- amorphous Sn18.3Zr9.7Si5.3O66.7: ML-r²SCAN+rVV10 (remark: a learned potential made the glass) Young's modulus 117 GPa
- amorphous CoHfSi (atomic ratio Co:Hf:Si = 66:25:9): ML-DFT (r2SCAN) (remark: a learned potential made the glass; the modulus is about 15% above a fully relaxed glass's) Young's modulus 147 GPa
- amorphous Ti–Si–O–N (32.1 at.% Ti, 6.1 at.% Si, 32.1 at.% O and 29.6 at.% N): ML-r²SCAN+rVV10 (remark: a learned potential made the glass) Young's modulus 157 GPa
- amorphous Ti65Zn35 oxide: ML-r²SCAN+rVV10 (remark: a learned potential made the glass) Young's modulus 114 GPa